These calculated values have been blurred a little, so none is exact

Crystal, System, Functional, 0/-1 charge-state transition energy above the VBM [eV]
4H-SiC, first-neighbour pair formed by the F_C substitutional defect and a vacancy on the C sublattice, approximate HSE06, 2.49